Estimates, from a fitted model

For each compound: ML-estimated Young's modulus [GPa]; ML-estimated volume per atom [Å³]; ML-estimated total thermal conductivity [W/(cm K)]; ML-estimated bulk modulus B [GPa]
Ta0.94V0.06C = 513, 11.0, 0.352, 344
GaFe3S = 168, 13.1, 0.065, 128
Fm-3m Ti0.83W0.17C = 495, 10.3, 0.293, 265
V3Ta = 119, 14.9, 0.166, 176
Nd2Ge2O7 = 148, 13.3, 0.0221, 133
Al0.93Fe0.07 = 134, 16.3, 0.390, 86
Ag3C5H4O7 = 27.2, 11.2, 0.0138, 24.3
Nb2Ge0.75As0.25C = 279, 14.0, 0.171, 203
Ti0.97Zr0.03NbCN = 468, 10.4, 0.376, 296
Ti0.22Nb0.78C = 497, 10.9, 0.454, 289
Sr2ZrCo4Si4C = 175, 16.1, 0.088, 115
Fe0.32Yb1.68Si2O7 = 172, 12.2, 0.0444, 147
YbMnSe3 = 62, 23, 0.0132, 56
Ta2MnC = 301, 13.2, 0.228, 239
Ta0.03V0.97C = 456, 9.4, 0.358, 285
Fe3Ru = 255, 12.4, 0.409, 180
CrRh = 286, 13.3, 0.425, 203
MnEr2Ge2 = 144, 20, 0.0201, 93
NbGaPt2 = 126, 15.5, 0.099, 202
Fm-3m Lu1.65Ni15.75W5.25B6 = 284, 11.2, 0.109, 238
TiNbF = 184, 14.5, 0.183, 148
ZrSi4C4N = 300, 11.3, 0.245, 185
Zr0.78W0.22C = 433, 12.3, 0.203, 248
HfZrTaNbB5Ru = 420, 11.6, 0.207, 242
RbH12P3Si7 = 22.5, 17.2, 0.0481, 12.6
P21 LaC4N4H10 = 26.7, 10.1, 0.0202, 17.9
Ti0.84V0.16C = 467, 10.2, 0.309, 247
Er2FeGe2 = 142, 19.6, 0.0185, 98
Mn6V16In7 = 165, 15.2, 0.078, 127
Al3.1Ge0.9N0.86 = 148, 15.5, 0.155, 100
SnAs0.2P1.8O7 = 114, 13.3, 0.0475, 69
Al3V2 = 208, 14.7, 0.081, 131